Read every value below as a machine-learned estimate of what the stated method would give, not as a calculation or measurement. Some random noise has been added.

Property: association energy (energy released on pairing, with all species neutral); system: the Ag interstitial with one Zn atom in an interstitial position as its nearest neighbour in zinc-blende GaSb; ML-predicted HSE06 value: about 0.4 eV.
Entry for substitutional O on the S site and an added Li atom on top of the layer on neighbouring sites in monolayer WS2 (remark: all defects neutral): ML-predicted HSE06 pairwise binding energy = 1.3 eV.
Next is the N_C substitutional defect in the first coordination shell of one Se atom in place of a host C atom in 4H-SiC, where ML-predicted HSE06 puts the pair binding energy (energy of the isolated neutral defects minus that of the neutral pair) at 1.6 eV.
Property: binding energy (energy released when two neutral defects form a neutral pair); system: the C_N substitutional defect and Sb at a site normally held by Ga on neighbouring sites in wurtzite GaN; ML-predicted HSE06 value: 3.29 eV.
Question: For the nearest-neighbour pair of an added Fe atom on top of the layer and C at a site normally held by Se in monolayer MoSe2 (remark: all defects neutral), what is the pairwise binding energy in ML-predicted HSE06? Answer: 2.68 eV.
The ML-predicted HSE06 value of the association energy (energy released on pairing, with all species neutral) for a defect pair in ZnS with interstitial Na next to F at a site normally held by S is 1.3 eV.
According to ML-predicted HSE06, the pair dissociation energy (energy needed to split the neutral pair into isolated neutral defects) for the 1NN complex of interstitial Pd with a single Al interstitial in zinc-blende AlAs equals 0.72 eV.
We consider a complex of an interstitial Fe atom and an interstitial N atom at nearest-neighbour separation in monoclinic HfO2, for which the ML-predicted HSE06 neutral-pair binding energy (positive when the pair is more stable than its separate neutral parts) is 4.97 eV.
In the ML-predicted HSE06 description of one Ti atom in place of a host Sn atom and Si at a site normally held by O side by side in litharge-type SnO, the neutral complex binding energy is -0.2 eV.
For the pairing energy (isolated neutral defects minus neutral pair, positive if bound) for the V_S defect in the first coordination shell of a single Pd atom replacing Zn in ZnS (F-43m), the ML-predicted HSE06 value is 1.73 eV.
With ML-predicted HSE06, the pair binding strength (energy by which the neutral pair lies below its separate neutral constituents) for a defect pair in bixbyite Y2O3 with one Pt atom in an interstitial position next to one Fe atom in place of a host Y atom is 2.3 eV.
If ML-predicted HSE06 is used for the 1NN complex of an interstitial Pd atom with one Ni atom in an interstitial position in wurtzite BeO, the resulting pairing energy (isolated neutral defects minus neutral pair, positive if bound) is 2.2 eV.
In ML-predicted HSE06, the defect-pair binding energy associated with the As-on-C substitution and a single As atom replacing C in adjacent positions in the 3C-SiC lattice (remark: all defects neutral) is 0.3 eV.
